Ni dissolved in Au at 850 K / ML-r2SCAN / ΔG_seg at grain boundaries: -0.18 eV